According to an ML model of a learned potential, amorphous Mg43Si41Ta16 oxide has a mass density of 3.73 g cm⁻³. At the ML-r²SCAN+rVV10 level, NaPt2Te3 in No. 2 shows a κL (avg., isotopically pure, 300 K, r2SCAN-BTE) of 1.63 W m-1 K-1. According to ML-DFT (r2SCAN), a (10-11)-oriented lithium barium orthophosphate surface in No. 173 (from the bulk band edges) has an ionization potential of 5.49 eV. At the ML-r²SCAN+rVV10 with HSE06 band edges level, hexagonal AlN(10-10) on tetragonal AgLaOS(102), lattice match 3 shows a valence band lineup (film measured from the substrate) of -1.14 eV.